According to ML-r2SCAN+rVV10, Ga2AlTe3 (C2/m) has a Debye temperature of 178 K.

According to ML-r²SCAN, Sr2C2Te (C2/c) has a Debye temperature of 236 K.

According to ML-r2SCAN+rVV10, GaHfF7 (Fddd) has a Debye temperature of 436 K.

According to ML-r²SCAN, Sr5Ni6 (P-6m2) has a Debye temperature of 215 K.

At the ML-r²SCAN level, Ir2Mg9 (P21/c) shows a Debye temperature of 320 K.

At the ML-r²SCAN level, YMo2Ti (Cmcm) shows a Debye temperature of 306 K.

At the ML-r2SCAN+U level, BaLuScRuO6 (P1) shows a Debye temperature of 442 K.

At the ML-r²SCAN level, TiCu2Tc3 (Cmmm) shows a Debye temperature of 386 K.